# ML estimates (not simulated directly)

Formula, Space group, System, Theory, Remark, Result
orthorhombic LaBiSe₃, "Cmcm, #63", "La-site Mg, in the growth that favours it most", ML-r²SCAN+rVV10 with HSE06 band edges, further charges may be stable, formation energy with Fermi level in mid gap 0.9 eV
triclinic HgMgMo₆S₈, "P1, #1", "neutral S vacancy, S-rich", ML-r2SCAN, -, defect formation energy 2.9 eV
P6₃/mcm Ti₅Si₃(101̄0) on F4̄3m CdS(110), -, -, ML-r²SCAN+rVV10 with HSE06 band edges, this method failed a lab check, electron barrier 0.0 eV
Hf, P63/mmc, dilute Fe solute, ML-r2SCAN, -, heat of solution from its element 1.1 eV
P6/mmm ThIr₅(0001) on P4/nbm BaAl₂Te₄(100), -, -, ML-r²SCAN+rVV10, this method failed a lab check, work of separation 2.1 J/m²
CaSc2SiO6, Pmn21, -, ML-r2SCAN, -, electronic permittivity by r2SCAN 3.7
tetragonal Al₂SbAs, "P4̄m2, #115", -, ML-r²SCAN+rVV10, -, energy of formation -0.4 eV/atom
Sn(100) on ZrO2(111) (baddeleyite structure), -, -, ML-r²SCAN+rVV10 with HSE06 band edges, -, electron barrier 1.2 eV
orthorhombic SeGe₃P₃, "Pmc2₁, #26", -, ML-r2SCAN, -, electronic permittivity by r2SCAN 10
tetragonal Si₂Ge₅Se₈S₄, "P4/n, #85", "Ge-site Bi, in the growth that favours it most", ML-r²SCAN+rVV10 with HSE06 band edges, further charges may be stable, formation energy with Fermi level in mid gap 1.1 eV
(711̄) monoclinic K₆(PO₄)₂·H₂O surface, "C2/c, #15", from the bulk band edges, ML-HSE06, -, ionization energy 5.5 eV
Te₇₀Ge₁₉Ga₁₁ glass, -, -, ML-r²SCAN+D3, a learned potential made the glass, formation energy 0.0 eV/atom
cubic La, "Fm3̄m, #225", Mo in dilute solid solution, ML-r2SCAN, -, heat of solution from its element 1.5 eV
In₀.₁₈₇₅Al₀.₃₁₂₅Ga₀.₅As–In₀.₆₂₅Ga₀.₃₇₅As₀.₅P₀.₅ heterointerface on AlAs(001), -, -, ML-HSE06 with spin–orbit coupling, this method failed a lab check, electron barrier from the first layer into the second -0.4 eV
(310) monoclinic Ac₈Ir₅ surface, "C2/m, #12", -, ML-r2SCAN, -, work function 2.7 eV
(010) monoclinic Sn₃SSe₂ surface, "P2₁/c, #14", -, ML-r²SCAN+rVV10, -, ionization energy 4.7 eV